# Surrogate-model predictions for real and hypothetical materials (not calculations)

cubic HfN (100)/cubic CsHgF$_{3}$ (110) interface
functional: ML-r2SCAN+rVV10
shortest distance across: 1.94 Å

rhombohedral InSe (0001)/cubic CaO (100) interface
functional: ML-r2SCAN+rVV10
shortest distance across: 3.24 Å